Machine-learning estimates, not calculations

Crystal, Case, Theory, Result
monoclinic HfO2, B_Hf substitutional defect as a nearest neighbour of the Sr_Hf substitutional defect, surrogate HSE06, binding energy for B_Hf(-1) + Sr_Hf(-2) → B_Hf–Sr_Hf(-3) 0.58 eV
4H-SiC, N_C-Be_i pair, surrogate HSE06, binding energy (positive if they attract) (Fermi level at the conduction band's bottom) 0.42 eV